1. AgBTe3Zn (Cm, monoclinic), B vacancy defect: ML-HSE06 hybrid DFT (remark: further charges may be stable) (0/−1) defect level above the top of the valence band 0.12 eV
2. yttrium zinc nitride YZn3N3 (P63/mmc, hexagonal), Y-site Mg: ML-r²SCAN with HSE06 band edges (remark: further charges may be stable) (0/−1) defect level above the top of the valence band 0.02 eV
3. KAgSc2O4 (P-3m1), interstitial O: ML-r²SCAN with HSE06 band edges (remark: further charges may be stable) (0/−1) defect level above the top of the valence band 2.07 eV
4. Ag2CdS3SeSn (Cm, monoclinic), Sn-site Ni: ML-DD-RSH-CAM (remark: further charges may be stable) (0/−1) defect level above the top of the valence band 0.36 eV
5. BaSrDy4O8 (Pmc21), B on O's site: ML-HSE06 hybrid DFT (remark: further charges may be stable; 4f levels left out) (0/−1) defect level above the top of the valence band 3.48 eV
6. Cu2CdSiTe2S2 (Fmm2), U on Cd's site: ML-HSE06 hybrid DFT (remark: further charges may be stable) (0/−1) defect level above the top of the valence band 1.34 eV
7. In2Se3TeZn (P1, triclinic), Zn-site Li: ML-r²SCAN+rVV10 with HSE06 band edges (remark: further charges may be stable) (0/−1) defect level above the top of the valence band 0.15 eV
8. Zn2P2O7 (C2/m), Fe on Zn's site: ML-HSE06 hybrid DFT (remark: further charges may be stable) (0/−1) defect level above the top of the valence band 5.39 eV